Machine-learning estimates, not calculations

cubic KBr(100) deposited on tetragonal Ba₃In₂O₆(001) by ML-estimated r2SCAN+rVV10 => W_sep 0.34 J/m2
tetragonal TaMoN(001) deposited on monoclinic MgWO₄(010) by ML-estimated r2SCAN+rVV10 (remark: this method failed a lab check: work of separation) => W_sep 0.99 J/m2
tetragonal Cu₂WS₄(001) deposited on cubic RbI(100) by ML-estimated r2SCAN+rVV10 => W_sep 0.23 J/m2
tetragonal NbGa₃(001) deposited on orthorhombic CaMnO₃(010) by ML-estimated r2SCAN+rVV10 (remark: this method failed a lab check: work of separation) => W_sep 2.74 J/m2
orthorhombic CrB(010) deposited on cubic Cs₂ZrCl₆(100) by ML-estimated r2SCAN+rVV10 (remark: this method failed a lab check: work of separation) => W_sep 0.22 J/m2
hexagonal AuSn(0001) deposited on tetragonal K₂UO₄(001) by ML-estimated r2SCAN+rVV10 (remark: this method failed a lab check: work of separation) => W_sep 0.33 J/m2
P6/mmm YGa2(10-11) on Pnma Cr3C2(001) by ML-estimated r2SCAN+rVV10 => W_sep 3.43 J/m2
cubic Ir(100) deposited on hexagonal TlInS₂(0001) by ML-estimated r2SCAN+rVV10 (remark: this method failed a lab check: work of separation) => W_sep 1.3 J/m2
orthorhombic ZrSi(001) deposited on orthorhombic SiS₂(110) by ML-estimated r2SCAN+rVV10 (remark: this method failed a lab check: work of separation) => W_sep 0.66 J/m2
Y(0001)/Ti-terminated Ti₅Si₃(101̄1) (Mn5Si3 structure) interface by ML-estimated r2SCAN+rVV10 (remark: this method has passed no lab check, and failed one on pairs that react) => W_sep 2.84 J/m2
trigonal ZrS₂(0001) deposited on cubic ZrO₂(111) by ML-estimated r2SCAN+rVV10 => W_sep 0.45 J/m2
cubic Nb₃Sn(100) deposited on orthorhombic YSi(001) by ML-estimated r2SCAN+rVV10 => W_sep 3.01 J/m2
cubic Ni₃Si(110) deposited on hexagonal Nb₃S₄(101̄0) by ML-estimated r2SCAN+rVV10 => W_sep 2.69 J/m2
Ag(111) on BN(0001) (layered boron nitride structure) by ML-estimated r2SCAN+rVV10 (remark: this method failed its lab check) => W_sep 0.45 J/m2
C2/m Nb2Se(001) on I-42m Zr3GeO8(001) by ML-estimated r2SCAN+rVV10 (remark: this method failed a lab check: work of separation) => W_sep 1.11 J/m2
Pm-3m SrMg(100) on Pm-3m HfIr3(100) by ML-estimated r2SCAN+rVV10 => W_sep 3.81 J/m2
orthorhombic ZrO₂(100) deposited on rhombohedral TeO₃(011̄2) by ML-estimated r2SCAN+rVV10 => W_sep 2.74 J/m2
cubic ScPt₃(111) deposited on hexagonal Hf₂S(0001) by ML-estimated r2SCAN+rVV10 => W_sep 4.78 J/m2
orthorhombic SrCaSi(100) deposited on tetragonal MgTa₂O₆(100) by ML-estimated r2SCAN+rVV10 => W_sep 1.12 J/m2
tetragonal NbIr(101) deposited on hexagonal LaCu₂(0001) by ML-estimated r2SCAN+rVV10 => W_sep 3.28 J/m2
cubic NdS(100) deposited on cubic SrTiO₃(110) by ML-estimated r2SCAN+rVV10 (remark: this method failed a lab check: work of separation) => W_sep 1.27 J/m2
cubic Na(110) deposited on orthorhombic BaTiO₃(100) by ML-estimated r2SCAN+rVV10 (remark: this method failed a lab check: work of separation) => W_sep 1.27 J/m2
hexagonal MoS₂(0001) deposited on tetragonal Ba₂HfS₄(110) by ML-estimated r2SCAN+rVV10 => W_sep 0.22 J/m2
Ima2 Ca2Ga2O5(010) on R-3 ZnPtF6(01-12) by ML-estimated r2SCAN+rVV10 => W_sep 1.4 J/m2